# Output of a DFT surrogate for real and hypothetical materials (not simulated directly)

Formula & Symmetry & Case & Method & Remark & Result \\
\hline
ordered Hg$_{0.25}$Cd$_{0.75}$Te & P$\bar{4}$3m, #215 & Li$_{\mathrm{Hg}}$ & ML-HSE06 hybrid DFT & further charges may be stable & (0/-) charge transition level above the VBM 0.04 eV \\
Ca5CuZn4 & P4/mmm & - & ML-GGA-PBEsol & - & elastic shear modulus 22.3 GPa \\
Au(111)/SrO(001) (rock salt type) stack & - & - & ML-r2SCAN+rVV10 & this method failed a lab check & W$_{sep}$ 0.84 J/m2 \\
tetragonal CuAlSe$_{2}$(110) deposited on monoclinic Bi$_{2}$Se$_{3}$O$_{10}$(110) & - & - & ML-r2SCAN+rVV10 with HSE06 band edges & - & VBO (CuAlSe$_{2}$ − Bi$_{2}$Se$_{3}$O$_{10}$) 2.82 eV \\
Mg2Cd3Se5 & I-4m2 & Ag on Cd's site, in the growth that favours it most & ML-r2SCAN+rVV10 with HSE06 band edges & further charges may be stable & formation energy (E$_{F}$ = E$_{g}$/2) 0.61 eV \\
double-layer CuGaP$_{2}$Se$_{6}$ & - & - & ML-r2SCAN+rVV10 & this method failed a lab check & work of separation W$_{sep}$ 0.279 J/m2 \\
Pd$_{2}$B–F-terminated diamond(100) interface & - & - & ML-r2SCAN with HSE06 band edges & this method failed a lab check & electron barrier height 1.34 eV \\
C6H8CdS2N4 & C2/c & (100) surface & ML-r2SCAN+rVV10 & - & surface energy γ 0.17 J/m2 \\
ordered In$_{0.5}$Ga$_{0.5}$Bi & P4/nmm, #129 & (102) surface & ML-r2SCAN+rVV10 & - & work function 4.15 eV \\
Mg$_{8}$Pt$_{2}$In & C2, #5 & - & ML-GGA-PBEsol & - & bulk elastic modulus 59 GPa \\
AgScTe$_{2}$ & P$\bar{3}$m1, #164 & - & ML-DD-r2SCANH with spin-orbit coupling & - & estimated VBM–CBM gap 0.74 eV \\
amorphous SiC:H (33 at.% Si, 65 at.% C and 2 at.% H, mass density 2.728 g cm⁻³) & - & - & ML-r2SCAN+rVV10 & a learned potential made the glass & ΔE$_{form}$ 0.44 eV atom⁻¹ \\